Estimates, from a fitted model

Columns: ML-estimated Debye temperature [kelvin]; ML-estimated thermal conductivity [W/(cm K)]; ML-estimated Young's modulus [GPa]
BaSrSi, 202 0.010 39.2
Rb2Ti2P2O, 242 0.021 59
Rb2Pt3O4 (Fddd), 177 0.036 43.7
TiSnIr (Cm, monoclinic), 274 0.073 128
In0.75Sn1.25Ir, 242 0.11 137
BaTiZnS4, 250 0.012 48.3
Rb3GaS3, 184 0.009 23.7
LuTaGe, 251 0.10 155
NaRu2As2, 265 0.12 95
LuMgGa, 323 0.037 118
Ca0.7Eu0.3Ga2, 286 0.13 84
Na4La3HSe7, 211 0.011 46.3
LiMnPO (P4/nmm, tetragonal), 423 0.045 102
LaPtGe2, 281 0.15 121
Nb0.61Rh2.39, 437 0.46 365
Co0.92Ga0.08, 438 0.49 211
Al3B5, 844 1.8 260
YAgS2, 244 0.012 60
CaMg(GeO3)2, 519 0.054 154
LiMoO3, 544 0.13 167
Ca2TiHfSi2O10, 535 0.024 167
Rb2Tl3, 108 0.0063 18.0
Ta0.98Zr0.02, 256 0.49 178